Formula	Symmetry	Theory	ε(0)
Sr3N2	R-3c	ML-DFT (r2SCAN)	18.7
HfMo2O8	R-3m	ML-DFT (r2SCAN)	11.3